Estimates, from a fitted model

# ML-estimated band gap [electron volts]; ML-estimated bulk modulus B [GPa]; ML-estimated formation enthalpy [eV/atom]
As3CN2Cl13 is 4.0 9.3 -0.43
Zn4SiAg2Se4S3 is 2.4 65 -0.70
Tl2CoSnSe4 is 1.1 27.2 -0.42
Mg0.18Cd0.82Se is 2.1 52 -0.85
Zr0.92Ti0.08N2 is 1.8 250 -1.32
BaBiFO2 is 3.4 49.8 -2.52
K0.2Rb0.8Zn2BCl2O3 is 6.3 26.6 -2.10
Hf2WSe3S3 is 0.75 45.7 -1.24
CsCr2BiO8 is 1.9 34.1 -1.72
CdGe0.9Si0.1P2 is 1.8 80 -0.18
Ce3WO6Br3 is 2.6 82 -3.02
K3Ta2SbSe11 (Cc) is 1.5 18.3 -0.81
CeKS4 is 2.1 35.3 -1.54
SiCCl is 3.7 23.8 -0.52
TaAuS3 is 0.79 48.7 -0.72
Pb0.67Sn0.33S is 0.75 44.7 -0.50
K2Cd1.98Mn0.02S3O12 is 5.1 38.5 -1.79
SrCl0.85H0.15F is 7.5 54 -3.45
Cs0.2Rb0.8SnI3 is 1.6 12.8 -0.98
InAs0.06P0.94 is 1.3 67 -0.35
CsSnI2.6Br0.4 is 1.3 14.7 -1.07
Sr2Ni0.81Zn0.19TeO6 is 3.9 142 -2.28
Te3P1.6As0.4 is 1.0 25.7 0.01
Li0.5I0.5Br is 1.7 13.6 -0.91